{"formula": "cubic Zn3LiPN4", "sg": "P-43m, cubic", "xc": "ML-r²SCAN", "ΔEf [eV atom⁻¹]": -0.4}
{"formula": "bilayer InGeS3", "xc": "ML-r²SCAN+rVV10", "remark": "this method failed a lab check", "reversible work of separation per unit interface area [J/m^2]": 0.25}
{"formula": "Ta2AlC deposited on In2AsP(110)", "xc": "ML-r²SCAN", "γ_int [J/m^2]": 0.5}
{"formula": "tetragonal GeO2(101) slab", "sg": "P4_32_12, tetragonal", "case": "from the bulk band edges", "xc": "ML-HSE06", "VBM depth below vacuum [eV]": 9.7}
{"formula": "Zn0.25Cd0.75Se–Cd0.375Mg0.625Se heterointerface, pseudomorphic on In0.5Al0.5As0.375P0.625(001)", "xc": "ML-HSE06 + SOC", "remark": "this method failed a lab check", "conduction-band edge of Cd0.375Mg0.625Se above that of Zn0.25Cd0.75Se [eV]": 0.6}
{"formula": "hexagonal Ga2Zr(10-13) slab", "sg": "P6_3/mmc, hexagonal", "xc": "ML-r²SCAN", "work function φ [eV]": 4.1}
{"formula": "β-Al0.5In0.5GaO3–β-Al0.5Ga1.5O3 heterointerface, pseudomorphic on β-Al1.25Ga0.75O3(010)", "xc": "an ML model of a dielectric-dependent hybrid + SOC", "remark": "this method failed a lab check", "conduction-band edge of β-Al0.5Ga1.5O3 above that of β-Al0.5In0.5GaO3 [eV]": 0.7}
{"formula": "LaGaO3–BaHf0.25Ti0.75O3 heterointerface, pseudomorphic on Sr0.5Ca0.5ZrO3(001)", "xc": "an ML model of a dielectric-dependent hybrid + SOC", "remark": "this method failed a lab check", "conduction-band edge of BaHf0.25Ti0.75O3 above that of LaGaO3 [eV]": -1.9}